Machine-learning estimates, not calculations

compound; functional; ideal work of separation (W_sep) [J/m2]
α-Pt2Si(101) on top of tetragonal Ti5Si4(100); ML-predicted r2SCAN+rVV10; 3.66
P21/m TaSe3(001) on P63/mmc TiSe(10-10); ML-predicted r2SCAN+rVV10; 0.86
P63/mmc V2AlC(0001) on Pm-3m YPt3(111); ML-predicted r2SCAN+rVV10; 4.99
fcc Au(111) on top of orthorhombic V2C(010); ML-predicted r2SCAN+rVV10; 3.22